Surrogate-model predictions

ML-estimated HSE06 predicts that the nearest-neighbour configuration of a single O atom replacing C and the F-on-Si substitution in 4H-SiC (remark: shallow levels aren't counted) has a location of ε(0/-1) above the valence band edge of 2.2 eV. ML-HSE06 predicts that the Be_Hf-Y_Hf pair in monoclinic HfO2 [P21/c] (remark: shallow levels aren't counted) has a -1/-3 level relative to the VBM of 1.92 eV. surrogate HSE06 gives interstitial Co beside Pt at a Si site in diamond cubic Si [Fd-3m] (remark: shallow levels aren't counted) a 0/-1 level relative to the VBM of 0.86 eV. surrogate HSE06 predicts that a missing Ga atom next to a N atom at an interstitial site in wurtzite GaN [P63mc] (remark: shallow levels aren't counted) has a +2/+1 ionization level above the VBM of 0.73 eV. ML-HSE06 gives one C atom in place of a host Al atom directly beside one Ta atom in place of a host Al atom in θ-Al2O3 (remark: shallow levels aren't counted) a E(+1/0) − E_VBM of 4.39 eV. surrogate HSE06 predicts that Li on Zr's site next to interstitial Cr in monoclinic ZrO2 has a Fermi-level-dependent binding energy at mid-gap of 2.76 eV.